Values estimated by a neural network for possibly hypothetical materials (not simulated directly).

[ML-r²SCAN+rVV10] potassium yttrium molybdenum oxide (KYMo3O8) in R-3m, No. 166: predicted derivative of the band gap with respect to ln V = 1.36 eV